## amorphous W70B30 oxynitride with 39% N
ML-r²SCAN+rVV10 results
remark: a learned potential made the glass
density: 6.72 g/cm³

## melt-quenched amorphous Se0.52Si0.25S0.23
ML-r²SCAN+rVV10 results
remark: a learned potential made the glass
density: 3.03 g/cm³